amorphous SiO₂/HfO₂ with a mixed-oxide dipole layer (50% C, 50% Ta)
functional: ML-r²SCAN
remark: a learned potential made the glass; this method failed a lab check; the HfO2 is largely crystalline
threshold shift: -0.405 V

amorphous SiO₂/HfO₂ with a mixed-oxide dipole layer (50% La, 50% Zr)
functional: ML-r²SCAN
remark: a learned potential made the glass; this method failed a lab check; the HfO2 is largely crystalline
threshold shift: -0.400 V

amorphous SiO₂/HfO₂ with a mixed-oxide dipole layer (75% B, 25% Ra)
functional: ML-r²SCAN
remark: a learned potential made the glass; this method failed a lab check; the HfO2 is largely crystalline
threshold shift: -0.689 V

amorphous SiO2/HfO2 with an oxide layer of 75% Ta and 25% Ba
functional: ML-r²SCAN
remark: a learned potential made the glass; this method failed a lab check; the HfO2 is largely crystalline
threshold shift: -0.550 V

amorphous SiO₂/HfO₂ with a mixed-oxide dipole layer (50% Lu, 50% W)
functional: ML-r²SCAN
remark: a learned potential made the glass; this method failed a lab check; the HfO2 is largely crystalline
threshold shift: -0.099 V

amorphous SiO₂/HfO₂ with a mixed-oxide dipole layer (75% Lu, 25% Eu)
functional: ML-r²SCAN
remark: a learned potential made the glass; this method failed a lab check; the HfO2 is largely crystalline
threshold shift: -0.302 V

amorphous SiO₂/HfO₂ with a mixed-oxide dipole layer (50% Ca, 50% Ti)
functional: ML-r²SCAN
remark: a learned potential made the glass; this method failed a lab check; the HfO2 is largely crystalline
threshold shift: -0.442 V

a-SiO₂/SrO_x/a-HfO₂ (10.9×10¹⁴ Sr atoms/cm² in the interlayer)
functional: ML-r²SCAN
remark: a learned potential made the glass; this method failed a lab check; the HfO2 is largely crystalline
threshold shift: -1.148 V

amorphous SiO₂/HfO₂ with a mixed-oxide dipole layer (50% C, 50% Ca)
functional: ML-r²SCAN
remark: a learned potential made the glass; this method failed a lab check; the HfO2 is largely crystalline
threshold shift: -0.766 V

amorphous SiO₂/HfO₂ with a mixed-oxide dipole layer (50% La, 50% Lu)
functional: ML-r²SCAN
remark: a learned potential made the glass; this method failed a lab check; the HfO2 is largely crystalline
threshold shift: -0.449 V

amorphous SiO₂/HfO₂ with a mixed-oxide dipole layer (75% Al, 25% Ag)
functional: ML-r²SCAN
remark: a learned potential made the glass; this method failed a lab check; the HfO2 is largely crystalline
threshold shift: -0.351 V

amorphous SiO₂/HfO₂ with a mixed-oxide dipole layer (75% Ti, 25% Ge)
functional: ML-r²SCAN
remark: a learned potential made the glass; this method failed a lab check; the HfO2 is largely crystalline
threshold shift: -0.081 V

amorphous SiO₂/HfO₂ with a mixed-oxide dipole layer (75% Mo, 25% Mg)
functional: ML-r²SCAN
remark: a learned potential made the glass; this method failed a lab check; the HfO2 is largely crystalline
threshold shift: -0.246 V

amorphous SiO₂/HfO₂ with a mixed-oxide dipole layer (75% Ag, 25% Gd)
functional: ML-r²SCAN
remark: a learned potential made the glass; this method failed a lab check; the HfO2 is largely crystalline
threshold shift: -0.887 V

amorphous SiO₂/HfO₂ with a mixed-oxide dipole layer (75% Sr, 25% P)
functional: ML-r²SCAN
remark: a learned potential made the glass; this method failed a lab check; the HfO2 is largely crystalline
threshold shift: -0.944 V

a-SiO₂/ytterbium oxide/a-HfO₂ heterostructure
functional: ML-r²SCAN
remark: a learned potential made the glass; this method failed a lab check; the HfO2 is largely crystalline
threshold shift: -0.253 V

amorphous SiO₂/HfO₂ with a mixed-oxide dipole layer (50% C, 50% Nb)
functional: ML-r²SCAN
remark: a learned potential made the glass; this method failed a lab check; the HfO2 is largely crystalline
threshold shift: -0.351 V

amorphous SiO₂/HfO₂ with a mixed-oxide dipole layer (75% Na, 25% Bi)
functional: ML-r²SCAN
remark: a learned potential made the glass; this method failed a lab check; the HfO2 is largely crystalline
threshold shift: -1.460 V

amorphous SiO₂/HfO₂ with a mixed-oxide dipole layer (75% V, 25% Rb)
functional: ML-r²SCAN
remark: a learned potential made the glass; this method failed a lab check; the HfO2 is largely crystalline
threshold shift: -0.885 V

amorphous SiO₂/HfO₂ with a mixed-oxide dipole layer (75% Sr, 25% Nd)
functional: ML-r²SCAN
remark: a learned potential made the glass; this method failed a lab check; the HfO2 is largely crystalline
threshold shift: -1.045 V

amorphous SiO2/HfO2 with an oxide layer of 75% La and 25% Ga
functional: ML-r²SCAN
remark: a learned potential made the glass; this method failed a lab check; the HfO2 is largely crystalline
threshold shift: -0.517 V

amorphous SiO2/HfO2 with an oxide layer of 50% Nb and 50% Y
functional: ML-r²SCAN
remark: a learned potential made the glass; this method failed a lab check; the HfO2 is largely crystalline
threshold shift: -0.198 V

amorphous SiO₂/HfO₂ with a mixed-oxide dipole layer (75% Na, 25% Cs)
functional: ML-r²SCAN
remark: a learned potential made the glass; this method failed a lab check; the HfO2 is largely crystalline
threshold shift: -1.917 V

amorphous SiO₂/HfO₂ with a mixed-oxide dipole layer (75% Nb, 25% Nd)
functional: ML-r²SCAN
remark: a learned potential made the glass; this method failed a lab check; the HfO2 is largely crystalline
threshold shift: -0.239 V

amorphous SiO₂/HfO₂ gate stack with 3.6×10¹⁴ cations/cm² in its 50% V–50% Sc oxide dipole layer
functional: ML-r²SCAN
remark: a learned potential made the glass; this method failed a lab check; the HfO2 is largely crystalline
threshold shift: -0.156 V

amorphous SiO₂/HfO₂ with a mixed-oxide dipole layer (75% Cs, 25% Tc)
functional: ML-r²SCAN
remark: a learned potential made the glass; this method failed a lab check; the HfO2 is largely crystalline
threshold shift: -1.576 V

amorphous SiO₂/HfO₂ with a mixed-oxide dipole layer (75% Tb, 25% Sm)
functional: ML-r²SCAN
remark: a learned potential made the glass; this method failed a lab check; the HfO2 is largely crystalline
threshold shift: -0.436 V

amorphous SiO₂/HfO₂ with a mixed-oxide dipole layer (75% Sr, 25% Ag)
functional: ML-r²SCAN
remark: a learned potential made the glass; this method failed a lab check; the HfO2 is largely crystalline
threshold shift: -1.247 V

amorphous SiO2/HfO2 with an oxide layer of 75% Gd and 25% Y
functional: ML-r²SCAN
remark: a learned potential made the glass; this method failed a lab check; the HfO2 is largely crystalline
threshold shift: -0.439 V

amorphous SiO2/HfO2 with an oxide layer of 50% P and 50% U
functional: ML-r²SCAN
remark: a learned potential made the glass; this method failed a lab check; the HfO2 is largely crystalline
threshold shift: -0.452 V

amorphous SiO₂/HfO₂ with a mixed-oxide dipole layer (75% Nd, 25% B)
functional: ML-r²SCAN
remark: a learned potential made the glass; this method failed a lab check; the HfO2 is largely crystalline
threshold shift: -0.478 V

amorphous SiO₂/HfO₂ with a mixed-oxide dipole layer (75% Al, 25% Bi)
functional: ML-r²SCAN
remark: a learned potential made the glass; this method failed a lab check; the HfO2 is largely crystalline
threshold shift: -0.133 V